Output of a DFT surrogate for materials that may not exist

With ML-DFT (r2SCAN), we obtain for orthorhombic Al1 La2 Rh2 in Cmce a sunlight absorbed by an opaque piece of 43.1 %.

Calculations on a Ga(010) coating on tugarinovite-type MoO2(010) with ML-r²SCAN+rVV10 (remark: this method failed a lab check) yield a contact angle of 92 degrees.